Surrogate-model predictions

[ML-estimated hybrid DFT (HSE06)] o-HfO2 (Pca21), Ta-As pair (Ta(Hf)–As(O)): binding energy for As(O)^{7+} + Ta(Hf)^{+} → (As(O)–Ta(Hf))^{8+} (energy cost of separating the pair) = -0.88 eV
[surrogate hybrid DFT (HSE06)] α-Al2O3 (R-3c), Ti-Sb pair (Ti(Al)–Sb(Al)): binding energy for Sb(Al)^{+} + Ti(Al)^{0} → (Sb(Al)–Ti(Al))^{+} (energy cost of separating the pair) = 0.46 eV